Surrogate-model predictions

rutile SnO2, H_i migration, 1- charge state
functional: ML-estimated DFT (r2SCAN)
migration barrier: 0.67 eV

monoclinic ZrO2, Re substituting for Zr adjacent to Na substituting for Zr
functional: ML-estimated hybrid DFT (HSE06)
remark: shallow levels aren't counted
(−/2−) thermodynamic transition level above the valence band edge: 3.43 eV

W, vacancy-assisted diffusion of substitutional Ge on W sites
functional: estimated DFT (r2SCAN)
migration barrier: 2.12 eV

zircon-type HfSiO4, vacancy-assisted diffusion of substitutional Te on O sites, 2- charge state
functional: ML-DFT (r2SCAN)
migration barrier: 4.55 eV